Task: estimate the ML-r²SCAN+rVV10 result for melt-quenched amorphous In23.7Y8.7Ga4.3Zr2.8O60.6 (remark: a learned potential made the glass).
Answer: density 6.21 g/cm³

Q: What does ML-r²SCAN with hybrid band edges give for the interface between a-Hf0.8Sr0.2O1.1N0.47 and 4H-SiC (remark: a learned potential made the glass; this method failed a lab check)?
A: The electron barrier is 0.27 eV.

Q: What does ML-DFT-r2SCAN give for In2F3 [R3c, rhombohedral]?
A: The static dielectric constant is 23.3.

Q: What does ML-GW (G0W0 from r²SCAN) give for LiCaUS4 [Imma, orthorhombic]?
A: The predicted band gap is 2.38 eV.

Q: What does ML-r²SCAN+rVV10 give for K2Cu2ThS4 [C2/m, monoclinic]?
A: The shear modulus is 23.0 GPa.

Q: What does ML-HSE06 on a learned potential's paths give for K migration by the vacancy mechanism in K2UO4 [P-1] (charge: 1, path: the easiest)?
A: The migration barrier is 0.60 eV.

Q: What does ML-DFT-r2SCAN give for LiSmMg3Sn2Pd3 [P21/m, monoclinic]?
A: The formation energy is -0.66 eV per atom.

Q: What does ML-r²SCAN+rVV10 give for Cs2NaGaP2 [Ibam, orthorhombic]?
A: The hole mass is 1.40 m_e.